Estimates, from a fitted model

# ML-estimated band gap [eV]; ML-estimated room-temperature thermal conductivity [W/(m K)]; ML-estimated polycrystalline shear modulus [GPa]
Fe1.94Mn0.06GeO4 is 2.37 3.85 57
Sn2O is 0.73 14.1 19.7
In0.95Ga0.05As is 0.45 11.4 29.0
La0.4Y0.6H3 is 2.28 3.82 47.7
KRb5YMn3Cl15 is 4.79 0.87 11.2
Hf1.49Sn0.51O4 is 5.19 6.6 93
Al0.85Ga0.15As0.79Sb0.21 is 1.75 11.1 39.1
InP0.8Sb0.2 is 0.91 9.1 30.4